Surrogate-model predictions for known or invented materials (not calculations)

ML-r²SCAN run on monoclinic Hf3Sc9Al8Ag8Au16 [C2/m] finished: E_form = -0.60 eV/atom
ML-r²SCAN+rVV10 with HSE06 band edges run on Fm-3m SrF2(111) on a P2_13 ZrOS(100) substrate finished: VBO (SrF2 relative to ZrOS) = -4.31 eV
ML-r²SCAN+rVV10 run on bilayer of FePS3 (remark: this method failed a lab check) finished: work of separation = 0.269 J/m^2
ML-r²SCAN run on hexagonal SnNbS2 [P-6m2] finished: electrical resistivity at 300 K = 36.4 μΩ cm